These notes report only estimates from a machine-learned model of what the named methods would give, not calculations or measurements. Some random noise has been added.

Using ML-predicted HSE06, we find that the defect-defect binding energy for a pair of adjacent defects in rutile TiO2 comprising one Cu atom in an interstitial position and a single Ag atom replacing Ti (remark: all defects neutral) is 3.2 eV.
With the ML-predicted HSE06 functional, the binding energy (neutral pair relative to its separate neutral parts, positive if bound) for a complex of F occupying one O site and Pd at an interstitial site at nearest-neighbour separation in polar orthorhombic HfO2 works out to 1.0 eV.
The table lists the ML-predicted HSE06 pairwise binding energy for one Ni atom in an interstitial position adjacent to a single Ag interstitial in CdTe (remark: all defects neutral) as 0.38 eV.
The ML-predicted HSE06 number for the binding energy (drop in energy from two distant neutral defects to one neutral pair) of one C atom in an interstitial position with an extra Mo atom between lattice sites as its nearest neighbour in polar orthorhombic HfO2 is about 3.0 eV.
Going by ML-predicted HSE06, the binding energy (cost of moving the two defects far apart, all species neutral) for the S_i defect next to an interstitial Cr atom in In0.5Ga0.5As, with In and Ga in alternate (001) planes (the real alloy is mostly random) should be 0.8 eV.
The value we adopt for the ML-predicted HSE06 pair binding energy (neutral charge states, negative if unbound) of substitutional Ga on the Si site in the first coordination shell of one Cr atom in an interstitial position in SiO2 (P3221) is about 6.6 eV.
The pair dissociation energy (energy needed to split the neutral pair into isolated neutral defects) that ML-predicted HSE06 assigns to a defect pair in ZnSe (F-43m) with the Ta_Zn substitutional defect next to one Ti atom in an interstitial position is 1.9 eV.
Our ML-predicted HSE06 estimate of the neutral complex binding energy for C substituting for W and Li substituting for W side by side in bulk 2H-WS2 is 1.2 eV.
In the ML-predicted HSE06 description of a defect pair in 3C-SiC with Ru at an interstitial site next to Se substituting for C, the binding energy (neutral pair relative to its separate neutral parts, positive if bound) is 0.7 eV.
The ML-predicted HSE06 functional places the neutral-pair binding energy (positive when the pair is more stable than its separate neutral parts) for the nearest-neighbour pair of interstitial Al and the Cl_N substitutional defect in cubic BN at 0.1 eV.
Entry for the nearest-neighbour configuration of the C_i defect and substitutional Cl on the O site in quartz-type GeO2: ML-predicted HSE06 defect binding energy (pair and separate parts all uncharged, positive means bound) = about 1.0 eV.
For the pair binding energy for the nearest-neighbour pair of the Zr adatom and one Se atom in place of a host S atom in monolayer WS2 (remark: all defects neutral), the ML-predicted HSE06 value is 0.93 eV.
[ML-predicted HSE06] The association energy (energy released on pairing, with all species neutral) for β-Ga2O3 with an extra Cr atom between lattice sites sitting right next to substitutional As on the O site is about 2.5 eV.
The ML-predicted HSE06 data give the binding energy (drop in energy from two distant neutral defects to one neutral pair) for the 1NN complex of Bi on the S sublattice with the H_i defect in zinc-blende ZnS as 3.59 eV.
The ML-predicted HSE06 neutral-state binding energy for As substituting for Si paired with a single Zr atom replacing Si at nearest-neighbour distance in HfSiO4 (I41/amd) is 0.6 eV.
